These calculated values have been blurred a little, so none is exact.

The short answer is that the approximate r2SCAN E_mig along [0 0 1] for F migration by the interstitial mechanism in HfZrO4 (Pc, ordered ferroelectric, charge -1) is about 0.8 eV.
Using approximate r2SCAN+rVV10 with HSE06 band edges, we find that the valence-band offset (MoS₂ minus HfSe₃) for the HfSe₃/MoS₂ vdW heterojunction (remark: this method failed a lab check: barrier for holes) is about -0.66 eV.
The predicted segregation energy normalized by the number of defects for a Σ7 (0001) twist grain boundary in Ru with vacancies at both its most open site and its most crowded site, using approximate r2SCAN (Ansatz, relaxing), is -0.9 eV.
Entry for migration of the F interstitial in zinc-blende gallium arsenide (F4̄3m, #216, -1 charge state): approximate HSE06 migration barrier in all three dimensions = 1.15 eV.
Estimated n-type Schottky barrier for P63/mmc Zr2InN(0001) on Imma MgB7(001) (remark: this method failed a lab check: a barrier's change between two metals on one substrate) (approximate r2SCAN+rVV10 with HSE06 band edges): about 0.41 eV.
Entry for substitutional Se on Ge or Si sites at the Ge/Si₀.₂₅Ge₀.₇₅(001) interface (sheet concentration of 1.59×10¹⁴ atoms/cm²) (remark: the alloy is an ordered stand-in): approximate r2SCAN energy of segregation to the interface from within Si₀.₂₅Ge₀.₇₅ = about -0.07 eV.
We report the approximate r2SCAN (VASP, relaxed) bulk-to-site segregation energy for Al substituting for Si in plane 3 (site 1, 4 Si neighbors) at the a-Ti₀.₅₀Si₀.₅₀/Si interface, sample 14 as about -1.5 eV.
Entry for V_P–C_P in zinc-blende indium phosphide (F4̄3m, #216): approximate r2SCAN association energy (C_P[-] + V_P[+] -> (C_P-V_P)[0], > 0 is attractive) = about 0.56 eV.
Within the approximate HSE06+SOC approximation, the valence-band offset (In₀.₁₂₅Al₀.₈₇₅P minus Al₀.₁₂₅Ga₀.₈₇₅P) for the Al₀.₈₇₅In₀.₁₂₅P/Ga₀.₈₇₅Al₀.₁₂₅P interface grown on GaP(001) takes the value -0.3 eV.
Approximate HSE06 | migration of the Au interstitial in ordered zinc-blende In₀.₅Ga₀.₅As (P4̄m2, #115, +1 charge state) | ΔEm for migration in the (0 0 1) plane | 0.49 eV
The approximate r2SCAN+rVV10 with HSE06 band edges number for the conduction-band offset (LiB₃O₅ minus LaAlO₃) of orthorhombic LiB₃O₅(100) grown on rhombohedral LaAlO₃(112̄0) is about 1.8 eV.
Density functional theory with approximate r2SCAN (VASP, relaxed) puts the n-SBH change for the As-for-Si substitution at plane 4, site 6 (4-fold coordinated by Si) in wide sample 6 of the a-Ti₀.₅₀Si₀.₅₀-on-Si contact at about -0.34 eV.
Question: For a Cd(101̄0) contact to single-layer Bi₂Se₃, what is the unrelaxed work of separation W_sep in approximate r2SCAN+rVV10? Answer: 0.20 J m⁻².
For migration of the Fe interstitial in ordered zinc-blende In₀.₅Ga₀.₅As (P4̄m2, #115, +1 charge state, unpaired electrons: 3) (remark: The search reached its limit of time before it had tried every likely hop, so a lower path is likelier than usual), the ΔEm for migration in the (0 0 1) plane at the approximate r2SCAN level of theory is 0.53 eV.
For reference, the approximate r2SCAN+rVV10 work of separation for orthorhombic RuAs₂(010) on cubic AlP(110) is 1.64 J m⁻².
